Properties predicted by machine learning for known or invented materials (not first-principles results):

## orthorhombic Cu3NbTe2Se2 (space group Cmm2)
ML-HSE06 results
high-frequency relative permittivity: 7.44

## Pr3TaO4Br6 (space group C2/m)
ML-r²SCAN results
orientation-averaged linear expansion coefficient α(300 K): 16.5 ×10⁻⁶ K⁻¹

## Rb4Te3 (space group Pnnm)
ML-r²SCAN results
modulus of elasticity in shear: 6.5 GPa

## non-crystalline As11Sb25Te49Se15 (at.%)
ML-r2SCAN+D3 results
remark: a learned potential made the glass
estimated band gap excluding tail states: 1.02 eV

## amorphous ZrO2 with a largely disordered Zr3Ti overlayer
ML-r²SCAN results
remark: a learned potential made the glass
unrelaxed interfacial separation energy per unit area: 4.60 J/m2

## orthorhombic RbPbCl3 (space group Pnma)
ML-r2SCAN+rVV10 results
effective mass of electrons: 0.67 m_e

## NiAg3 (space group Im-3m), (110) surface
an ML model of the study of adsorption in HSE06 (starting from r2SCAN's structures) results
adsorption energy E_ads of NH3 calculated with the HSE06 hybrid functional: -0.59 eV

## triclinic Y2TaO5 (space group P-1)
ML-r2SCAN+U results
effective mass of electrons: 2.55 m_e

## C2 Ni5Ge3 (100) on top of Fm-3m GdSb (100)
ML-r2SCAN+rVV10 results
remark: this method failed a lab check
work of separation (WoS): 2.16 J/m2

## NiAl on amorphous SiO2
ML-r²SCAN results
remark: a learned potential made the glass
unrelaxed interfacial separation energy per unit area: 0.60 J/m2

## monoclinic KCd3Cl7·4H2O (space group P21/m)
ML-r2SCAN+rVV10 results
effective mass of a hole (m*_h): 3.8 m_e

## orthorhombic HgP2 (space group Pna21), substitutional sulfur impurity at the phosphorus site (SP), in the growth regime where the defect forms most readily
ML-r2SCAN with HSE06 band edges results
remark: further charges may be stable
defect formation enthalpy with the Fermi energy at midgap: 1.07 eV

## film of CuZn (110) on SrMoO3 (110) (cubic perovskite structure)
ML-r2SCAN+rVV10 results
remark: this method failed a lab check
interfacial cleavage energy: 1.38 J/m2

## mLd-type Mg2Al2O5, Mg–Al exchange defect, charge: 0
ML-r2SCAN+U results
site-exchange energy for two neighboring atoms: 0.74 eV

## Pnnm Zr2Se (010) on top of I4/mmm ZrH2 (101)
ML-r2SCAN+rVV10 results
remark: this method failed a lab check
work of separation (WoS): 2.28 J/m2

## monoclinic BaAgB3S6 (space group Cc)
ML-r²SCAN results
remark: without LO-TO splitting
top zone-centre optical mode: 966 1/cm

## Tb2Si2O7 (space group I-42m), (001) surface
ML-r²SCAN results
remark: 4f levels left out
valence band maximum below the vacuum level: 6.30 eV

## C2/c Pd5B2(201) on R-3m NaLuS2(10-14)
ML-r2SCAN+rVV10 with HSE06 band edges results
remark: this method failed a lab check
electron barrier height: 1.25 eV

## Ni5Ga3 on In2AsP(001)
ML-r²SCAN results
interface energy: 0.88 J/m2

## orthorhombic Cs14RbZn7Po15 (space group Ibam)
ML-r2SCAN+rVV10 results
formation energy from the elements: -0.91 eV per atom

## rhombohedral Mg2Sc3Ti2Au6 (space group R3m)
ML-r²SCAN results
r2SCAN plasma frequency: 2.76 eV

## tetragonal SnIr2Si2 (space group P4/nmm), neutral missing tin atom (VSn), in the tin-rich limit
ML-r²SCAN results
E_f: 1.39 eV

## trigonal Ac2H2TeS (space group P-3m1)
ML-r2SCAN+rVV10, quasi-harmonic to first order results
r²SCAN orientation-averaged coefficient of linear thermal expansion at 300 K: 11.7 ×10⁻⁶ K⁻¹

## orthorhombic Ba2N (space group Pnnm), neutral missing nitrogen atom (VN), in the nitrogen-rich limit
ML-r²SCAN results
E_f: 1.66 eV

## monoclinic Ba4Sb2O9 (space group C2/c)
ML-r²SCAN results
orientation-averaged linear expansion coefficient α(300 K): 11.1 ×10⁻⁶ K⁻¹

## non-crystalline Ge17Te30Se53 (at.%)
ML-r2SCAN with HSE06's shift results
remark: a learned potential made the glass; this method failed a lab check
estimated E_Tauc: 1.12 eV

## amorphous Sm0.8Si0.2O1.37N0.15/GaN gate stack
ML-r2SCAN with hybrid band edges results
remark: a learned potential made the glass; this method failed a lab check; 4f levels left out
conduction band offset (Sm0.8Si0.2O1.37N0.15 relative to GaN): 1.71 eV

## monoclinic K4AsF (space group C2/c)
ML-HSE06 results
estimated E_g: 0.84 eV

## hexagonal Ba (space group P63/mmc), dilute solid solution of silver
ML-r²SCAN results
solution energy relative to the elemental solute: 0.08 eV

## Ca2PtIrGe2 (space group Ibam)
ML-r²SCAN results
formation energy from the elements: -0.83 eV per atom

## cubic ErCr (space group Pm-3m)
ML-r²SCAN results
room-temperature resistivity: 44.0 μΩ cm

## rhombohedral TaTiSi2Ge2 (space group R3m), (11-20) surface plane
ML-r²SCAN results
workfunction: 4.39 eV